formula, space group, method, lowest principal unscreened plasma frequency [eV]
monoclinic AlPt8Ba2, C2/m, ML-r2SCAN meta-GGA, 2.10
triclinic Pt2Ni2Rh3, P-1, ML-r2SCAN meta-GGA, 4.45
rhombohedral Nd9AlZn3W6N4, R-3, ML-r2SCAN meta-GGA, 1.54
hexagonal Ta2MoRh6, P6/mmm, ML-r2SCAN meta-GGA, 3.65
orthorhombic Ir5Au6As, Immm, ML-r2SCAN meta-GGA, 3.22
tetragonal CoAlN, P4/nmm, ML-r2SCAN meta-GGA, 1.36
Ga16Ag4SbP, Pc, ML-r2SCAN meta-GGA, 3.08
cubic DyHf3Ta3CuGe, P-43m, ML-r2SCAN meta-GGA, 2.61
Co12InAs3, P4/mmm, ML-r2SCAN meta-GGA, 3.37
rhombohedral Ba2Zn15Ni2, R32, ML-r2SCAN meta-GGA, 3.32
CuZn, R-3m, ML-r2SCAN meta-GGA, 8.85
orthorhombic Y2Cu2Ga, Immm, ML-r2SCAN meta-GGA, 3.39